Estimates from a network trained on simulations for known or invented materials (not calculations).

ML-r2SCAN with HSE06 band edges run on Hf₃Ge₂/Si(100) contact, with interfacial Mg (remark: this method failed a lab check) finished: electron Schottky barrier = 0.25 eV
ML-r2SCAN with HSE06 band edges run on RhGa/Ge(110) contact (remark: this method failed a lab check) finished: electron Schottky barrier = 0.56 eV
ML-r2SCAN with HSE06 band edges run on Ta3Sn on α-Ga2O3(0001) (remark: this method failed a lab check) finished: electron Schottky barrier = 0.60 eV
ML-r2SCAN with HSE06 band edges run on TaPd₂/Ge(100) contact (remark: this method failed a lab check) finished: electron Schottky barrier = 0.59 eV